These notes report only estimates from a machine-learned model of what the named methods would give, not calculations or measurements. Some random noise has been added.

Q: What is the ML-HSE06 pairing energy (isolated neutral defects minus neutral pair, positive if bound) for Hf substituting for C with the W_i defect as its nearest neighbour in C (Fd-3m)? A: about 3.19 eV.
[ML-HSE06] The defect-pair binding energy for the 1NN complex of one vanadium atom in an interstitial position with Au at a site normally held by Be in wurtzite BeO (remark: all defects neutral) is 7.13 eV.
What does ML-HSE06 give for the pair binding strength (energy by which the neutral pair lies below its separate neutral constituents) of a pair of adjacent defects in 3C-SiC comprising one Be atom in place of a host Si atom and Bi on the C sublattice? 3.7 eV.
Checked the ML-HSE06 complex binding energy (sum of the two neutral formation energies minus that of the neutral pair) for SiC (P63mc) containing Zn at a site normally held by Si and H on the C sublattice as nearest neighbours and got 2.9 eV.
For reference, the ML-HSE06 neutral-state binding energy for interstitial S trapped at a vacant As site in zinc-blende BAs is 7.5 eV.
Applied to a pair of adjacent defects in La2O3 (P-3m1) comprising the Zn interstitial and N at an interstitial site, ML-HSE06 gives the defect binding energy (pair and separate parts all uncharged, positive means bound) as 3.91 eV.
